Neural-network predictions (not simulated directly):

Formula & Symmetry & System & Theory & Remark & Result \\
\hline
crystalline Ta$_3$Zr gate on a-HfSiO$_4$ & - & - & ML-r2SCAN & a learned potential made the glass; this method failed a lab check & effective metal work function 4.04 eV \\
monoclinic Ni$_3$UO$_6$ (110) surface & P2$_1$/c, no. 14 & - & ML-r2SCAN & - & surface energy per unit area 1.10 J/m² \\
amorphous Si$_{28.9}$Ta$_{5.5}$O$_{53.8}$N$_{11.8}$ & - & - & ML-r2SCAN & a learned potential made the glass & energy of formation (E$_{form}$) -2.50 eV per atom \\
hexagonal Mg(0001)/trigonal La$_2$O$_2$S(0001) interface & - & - & ML-r2SCAN+rVV10 with HSE06 band edges & this method failed a lab check & n-type Schottky barrier height 0.79 eV \\
SrBe2N2 & I4/mcm & - & ML-r2SCAN & - & predicted energy band gap 2.34 eV \\
amorphous As94Y6 oxide & - & - & ML-r2SCAN & a learned potential made the glass & energy of formation (E$_{form}$) -1.88 eV per atom \\
orthorhombic IrSiO$_4$ & Pmma, no. 51 & - & ML-r2SCAN & - & modulus of rigidity (G) 94 GPa \\
tetragonal NaBH$_4$ & P4$_2$/nmc, no. 137 & vanadium incorporated on the sodium sublattice & ML-HSE06 & further charges may be stable & charge-state transition level (0/1-) referenced to the VBM 7.02 eV \\
bilayer of CoS & - & - & ML-r2SCAN+rVV10 & this method failed a lab check & energy per unit area required to separate the layers 0.412 J/m² \\
orthorhombic Mg$_6$Ag$_2$Rh$_3$Au$_4$ & Cmmm, no. 65 & - & ML-r2SCAN & - & resistivity ρ at 300 K 7.5 μΩ-cm \\
trigonal Nd$_2$O$_2$S(0001) covered by cubic GeTe(111) & - & - & ML-r2SCAN+rVV10 & this method failed a lab check & work per unit area to separate the interface into two free surfaces 0.51 J/m² \\
orthorhombic Zr$_4$InC$_2$ & Cmcm, no. 63 & - & ML-r2SCAN & - & resistivity ρ at 300 K 37.4 μΩ-cm \\
Y6Cu23 & Fm-3m & - & ML-r2SCAN & - & heat of formation -0.18 eV per atom \\
PdSc2O4 & P2/c & Pd vacancy & ML-HSE06 & further charges may be stable & charge-state transition level (0/1-) referenced to the VBM 0.41 eV \\
monoclinic Sr$_{10}$As$_2$Se$_7$ (101) surface & C2/m, no. 12 & - & ML-r2SCAN & - & ionisation energy 3.47 eV \\
single-layer SnS supported on NiSi$_2$(110) & - & - & ML-r2SCAN+rVV10 with HSE06 band edges & this method failed a lab check & n-type Schottky barrier height 1.14 eV \\
amorphous hafnium niobium bismuth oxide (Hf$_{0.62}$Nb$_{0.21}$Bi$_{0.17}$O$_{2.02}$) & - & - & ML-r2SCAN+rVV10 & a learned potential made the glass & formation energy relative to the pure elements -3.20 eV per atom \\
amorphous C-Co (12 at.% Co, balance C, 2.225 g/cc) & - & - & ML-r2SCAN+rVV10 & a learned potential made the glass & formation energy relative to the pure elements 0.54 eV per atom \\
Zr6Sc3C5 & P21/m & - & ML-r2SCAN & - & predicted energy band gap 0.00 eV \\
amorphous Ge-S-Te-Si (28 at.% S, 22 at.% Te and 20 at.% Si, balance Ge) & - & - & an ML model of a learned potential & - & ρ$_{mass}$ 3.54 g/cc \\
cubic Cs$_2$BeMoO$_4$ (110) surface & F$\bar{4}$3m, no. 216 & - & an ML model of the study of adsorption in HSE06+D4 (starting from r2SCAN's structures) & - & OH adsorption energy (HSE06+D4) -1.21 eV \\
largely disordered BeMo gate on a-ZrO$_2$, with 4.5 O/nm² at the interface & - & - & ML-r2SCAN & a learned potential made the glass; this method failed a lab check & effective metal work function 4.09 eV \\
HfNi$_2$Si$_2$ on Ge(111) & - & - & ML-r2SCAN & - & interface energy 1.07 J/m² \\
orthorhombic Li$_4$ScPd$_3$ & Immm, no. 71 & Pd$_{i}$ diffusion, path: the easiest & ML-r2SCAN on a learned potential's paths & - & activation barrier for hopping 0.38 eV \\